Compound; Symmetry; Method; Reflectance at a wavelength of 450 nm [%]
Co5AlP; P4/mmm; ML-r²SCAN; 53.9
tetragonal Au3CuHf8; P4/mmm; ML-r²SCAN; 53.1